Output of a DFT surrogate for real and hypothetical materials (not simulated directly)

Sr2BaGeF8 (I4/mmm, no. 139) was studied in ML-r2SCAN meta-GGA, where its energy separation between the two highest valence bands equals 2.04 eV. GaYb3C (Pm-3m, no. 221) was studied in ML-r2SCAN meta-GGA, where its formation energy with SOC equals -0.4 eV/atom. Within ML-r²SCAN+rVV10, C16H13Cl2As (P-1) is found to have an energy separation to the next conduction band of 0.0 eV. F-43m AlSb(110) on Fm-3m Mg2Si(110) was studied in ML-r²SCAN+rVV10 with HSE06 band edges, where its conduction-band offset (AlSb minus Mg2Si) equals 0.8 eV.